Estimates, from a fitted model

Each compound, then its ML-estimated enthalpy of formation [eV per atom]
N₄SrU = -1.1
Th₂P₂O₉ (No. 20) = -3.4
SrThO₃ = -3.7
TmTh2 = -0.06
ThSe2Cl12 = -1.1
Zr₂U = -0.01
Th₂Pt = -0.9
U₃Ni₃B₇ = -0.58
U₅Co₂ = -0.13
B₆UO₁₂ (No. 148) = -2.8
PuFe₄ = -0.06
NdTh₆Ta₇O₃₁ = -3.6